Within ML-hybrid DFT (HSE06), selenium at the arsenic position in Hf$_{2}$RhIrAs$_{2}$ (#6) (remark: further charges may be stable) is found to have a charge-state transition level (0/+1) referenced to the VBM of 0.52 eV. Within ML-DD-RSH-CAM, antimony at the barium position in Ba$_{3}$BiP (#14) (remark: further charges may be stable) is found to have a charge-state transition level (0/+1) referenced to the VBM of 0.88 eV. A phosphorus vacancy in CaSiP$_{2}$ (#122) was studied in ML-DD-RSH-CAM (remark: further charges may be stable), where its charge-state transition level (0/+1) referenced to the VBM equals 1.13 eV. Aluminum at the magnesium position in ordered Mg$_{0.25}$Cd$_{0.25}$Zn$_{0.5}$Se (#121) was studied in ML-hybrid DFT (HSE06) (remark: further charges may be stable), where its charge-state transition level (0/+1) referenced to the VBM equals 2.44 eV. Si on the Pb site (Si$_\text{Pb}$) in Nd$_2$PbSe$_8$Si$_2$ (#15) was studied in ML-r2SCAN with HSE06 band edges (remark: further charges may be stable; 4f levels left out), where its charge-state transition level (0/+1) referenced to the VBM equals 0.84 eV. Within ML-r2SCAN+rVV10 with HSE06 band edges, Sc on Hg's site in HgZnS2 (Pmn21) (remark: further charges may be stable) is found to have a charge-state transition level (0/+1) referenced to the VBM of 1.47 eV. Niobium at the titanium position in Ba$_{2}$TiS$_{4}$ (#11) was studied in ML-hybrid DFT (HSE06) (remark: further charges may be stable), where its charge-state transition level (0/+1) referenced to the VBM equals 2.54 eV. Yttrium at the cerium position in ordered Sr$_{2}$CeTa$_{0.5}$Nb$_{1.5}$N$_{6}$ (#139) was studied in ML-r2SCAN with HSE06 band edges (remark: further charges may be stable), where its charge-state transition level (0/+1) referenced to the VBM equals 0.14 eV. A nitrogen self-interstitial in SrBe$_{2}$N$_{2}$ (#140) was studied in ML-hybrid DFT (HSE06) (remark: further charges may be stable), where its charge-state transition level (0/+1) referenced to the VBM equals 0.71 eV. Chlorine at the oxygen position in antimony tetroxide (SbO$_{2}$) (#88) was studied in ML-DD-RSH-CAM (remark: further charges may be stable), where its charge-state transition level (0/+1) referenced to the VBM equals 3.31 eV. A gallium self-interstitial in K$_{3}$Y$_{6}$GaO$_{5}$F$_{14}$ (#81) was studied in ML-hybrid DFT (HSE06) (remark: further charges may be stable), where its charge-state transition level (0/+1) referenced to the VBM equals 5.25 eV. Within ML-hybrid DFT (HSE06), gallium at the arsenic position in scandium arsenate (ScAsO$_{4}$) (#141) (remark: further charges may be stable) is found to have a charge-state transition level (0/+1) referenced to the VBM of 1.02 eV. A scandium antisite on the magnesium site in MgSc$_{2}$O$_{4}$ (#63) was studied in ML-r2SCAN with HSE06 band edges (remark: further charges may be stable), where its charge-state transition level (0/+1) referenced to the VBM equals 4.55 eV. Ta on La's site in LaTaBr2O9 (R-3m) was studied in ML-hybrid DFT (HSE06) (remark: further charges may be stable), where its charge-state transition level (0/+1) referenced to the VBM equals 2.90 eV. N on O's site in Ba4Sb6O19 (I23) was studied in ML-r2SCAN with HSE06 band edges (remark: further charges may be stable), where its charge-state transition level (0/+1) referenced to the VBM equals 0.62 eV. Within ML-hybrid DFT (HSE06), cerium at the gold position in CsAuPo (#62) (remark: further charges may be stable) is found to have a charge-state transition level (0/+1) referenced to the VBM of 1.14 eV.